Approximate values: calculated results with some random noise added.

If approximate r²SCAN is used for the K impurity in Ti at T = 500 K, the resulting ΔG_seg at grain boundaries is -0.07 eV.
Property: ΔG_seg at grain boundaries; system: P in Mo at 600 K; approximate r²SCAN value: -2.08 eV.
The approximate r²SCAN prediction for the ΔG_seg at grain boundaries of S in Cu at 800 K is about -0.86 eV.
Approximate r²SCAN | the W impurity in Rh at T = 600 K | ΔG_seg at grain boundaries | about -0.05 eV
Here the ΔG_seg at grain boundaries for the B impurity in Al at T = 600 K is given by approximate r²SCAN as about -0.86 eV.
The approximate r²SCAN functional places the ΔG_seg at grain boundaries for the Mo impurity in Pt at T = 700 K at about -0.1 eV.
For the Ir impurity in Pd at T = 400 K, we find the approximate r²SCAN ΔG_seg at grain boundaries to be -0.1 eV.
What does approximate r²SCAN give for the ΔG_seg at grain boundaries of the As impurity in Cu at T = 800 K? -0.7 eV.
The approximate r²SCAN number for the ΔG_seg at grain boundaries of the Tl impurity in Mo at T = 400 K is -1.49 eV.
